Crystal & Theory & Remark & Work of separation [J/m²] \\
\hline
Pd(111) on PtSi(111) (MnP structure) & ML-r2SCAN+rVV10 & this method failed a lab check & 3.60 \\
TiN(001) on K-ended KMgF3(001) (cubic perovskite structure) & ML-r2SCAN+rVV10 & this method failed a lab check & 0.31 \\
titanium nitride (001)/V-terminated SrVO3(001) interface & ML-r2SCAN+rVV10 & this method failed a lab check & 2.07 \\
iridium(001)/dinickel silicide (100) interface & ML-r2SCAN+rVV10 & this method failed a lab check & 4.70 \\
Os(0001) on SiC(11−20) (4H structure) & ML-r2SCAN+rVV10 & this method failed a lab check & 3.54 \\
indium(101)/Sn-terminated calcium stannate (010) interface & ML-r2SCAN+rVV10 & this method failed a lab check & 1.15 \\
ruthenium(0001)/ZrO2-terminated barium zirconate (001) interface & ML-r2SCAN+rVV10 & this method failed a lab check & 1.43 \\
titanium(0001)/ruthenium dioxide (101) interface & ML-r2SCAN+rVV10 & this method failed a lab check & 6.10 \\
iron(110)/tin monoxide (001) interface & ML-r2SCAN+rVV10 & this method failed a lab check & 1.67 \\
Ni(001) on Mo2N(100) (anti-anatase structure) & ML-r2SCAN+rVV10 & this method failed a lab check & 4.00 \\
nickel monoaluminide (110)/tantalum disilicide (0001) interface & ML-r2SCAN+rVV10 & this method failed a lab check & 3.73 \\
Zn(0001) on ZrO2-ended BaZrO3(001) (cubic perovskite structure) & ML-r2SCAN+rVV10 & this method failed a lab check & 0.78 \\